Properties predicted by machine learning (not first-principles results):

With ML-r2SCAN+rVV10 with HSE06 band edges, we obtain for the cubic Ag(111)/hexagonal WS2(0001) interface (remark: this method failed a lab check) a Schottky barrier height for electrons of 0.44 eV.
With ML-r2SCAN+rVV10 with HSE06 band edges, we obtain for Pnma Cr3C(010) on Fm-3m SrS(100), fit 2 (remark: this method failed a lab check) a Schottky barrier height for electrons of 0.34 eV.
With ML-r2SCAN+rVV10 with HSE06 band edges, we obtain for the hexagonal Sr(0001)/orthorhombic Ca2Si(011) interface (remark: this method failed a lab check) a Schottky barrier height for electrons of 0.29 eV.
With ML-r2SCAN+rVV10 with HSE06 band edges, we obtain for the tetragonal CuAu(001)/trigonal TiS2(0001) interface (remark: this method failed a lab check) a Schottky barrier height for electrons of 0.19 eV.
With ML-r2SCAN+rVV10 with HSE06 band edges, we obtain for the tetragonal W5Si3(100)/rhombohedral Ba3As2O8(0001) interface (remark: this method failed a lab check) a Schottky barrier height for electrons of 1.91 eV.
With ML-r2SCAN+rVV10 with HSE06 band edges, we obtain for the cubic TbMg(110)/hexagonal BN(0001) interface (remark: this method failed a lab check; 4f levels left out) a Schottky barrier height for electrons of 1.55 eV.
Calculations on the hexagonal Ti3Al(0001)/cubic CaF2(111) interface with ML-r2SCAN+rVV10 with HSE06 band edges (remark: this method failed a lab check) yield a Schottky barrier height for electrons of 2.26 eV.
Calculations on the trigonal Ag2F(10-10)/cubic SrO(100) interface with ML-r2SCAN+rVV10 with HSE06 band edges (remark: this method failed a lab check) yield a Schottky barrier height for electrons of 3.21 eV.